Surrogate-model predictions

* MgTe(11-20)/CuCl(110): ML-estimated r2SCAN+rVV10 work of separation (WoS) 0.41 J/m^2
* Fd-3m PrPt2(110) on Fm-3m Ir(110): ML-estimated r2SCAN+rVV10 work of separation (WoS) 4.7 J/m^2
* TbAs(100)/TeO2(101): ML-estimated r2SCAN+rVV10 (remark: this method failed a lab check: work of separation) work of separation (WoS) 1.23 J/m^2
* Rh2P(100)/Sm2O2S(01-11): ML-estimated r2SCAN+rVV10 (remark: this method failed a lab check: work of separation) work of separation (WoS) 1.82 J/m^2
* SrMg2Sb2(10-11)/PtS(110): ML-estimated r2SCAN+rVV10 work of separation (WoS) 1.4 J/m^2
* P63/mmc Zr(10-11) on P-3m1 HfS2(0001): ML-estimated r2SCAN+rVV10 (remark: this method failed a lab check: work of separation) work of separation (WoS) 2.35 J/m^2
* Cmce Ga(111) on I4/mmm Y2BiO2(101): ML-estimated r2SCAN+rVV10 work of separation (WoS) 1.11 J/m^2
* Ca(100)/InAs(110): ML-estimated r2SCAN+rVV10 (remark: this method failed a lab check: work of separation) work of separation (WoS) 1.66 J/m^2
* Nb3Al2C(100)/LaSb(100): ML-estimated r2SCAN+rVV10 work of separation (WoS) 1.86 J/m^2
* NbPd3(001)/NbAs2(20-1): ML-estimated r2SCAN+rVV10 work of separation (WoS) 3.3 J/m^2
* TiSb2(101)/La2O2Te(103): ML-estimated r2SCAN+rVV10 (remark: this method failed a lab check: work of separation) work of separation (WoS) 0.84 J/m^2
* Be(0001)/PtCoO2(01−12): ML-estimated r2SCAN+rVV10 (remark: this method has passed no lab check, and failed one on pairs that react) interfacial cleavage energy 3.04 J/m^2
* Sr4P2O(001)/PbTe(100): ML-estimated r2SCAN+rVV10 work of separation (WoS) 0.9 J/m^2
* CuPd(110)/Mo2N(100): ML-estimated r2SCAN+rVV10 (remark: this method has passed no lab check, and failed one on pairs that react) interfacial cleavage energy 3.27 J/m^2
* Pbcn Mo2C(101) on I41/a HfGeO4(112): ML-estimated r2SCAN+rVV10 (remark: this method failed a lab check: work of separation) work of separation (WoS) 2.63 J/m^2
* P63/mmc NbSe2(0001) on Fd-3m C(100): ML-estimated r2SCAN+rVV10 (remark: this method failed a lab check: work of separation) work of separation (WoS) 1.27 J/m^2
* Ta2C(01-11)/CuGaSe2(101): ML-estimated r2SCAN+rVV10 (remark: this method failed a lab check: work of separation) work of separation (WoS) 1.85 J/m^2
* Im-3m Cr(100) on P-3m1 SrZn2P2(0001): ML-estimated r2SCAN+rVV10 (remark: this method failed a lab check: work of separation) work of separation (WoS) 2.1 J/m^2
* P21/m V2O5(001) on R-3m Bi2Se3(0001): ML-estimated r2SCAN+rVV10 work of separation (WoS) 0.21 J/m^2
* Mg2Ge(110)/BaSrTi2O6(100) [perovskite (110)]: ML-estimated r2SCAN+rVV10 work of separation (WoS) 1.56 J/m^2
* A15 W(110)/YB6(110): ML-estimated r2SCAN+rVV10 work of separation (WoS) 4.7 J/m^2
* AuSn4(001)/Ta2Ni(110): ML-estimated r2SCAN+rVV10 work of separation (WoS) 3.32 J/m^2
* ScPt3(100)/BaSnO3(100): ML-estimated r2SCAN+rVV10 (remark: this method failed a lab check: work of separation) work of separation (WoS) 2.9 J/m^2
* Pnma Ru2Si(001) on Fm-3m ScSb(100): ML-estimated r2SCAN+rVV10 work of separation (WoS) 2.15 J/m^2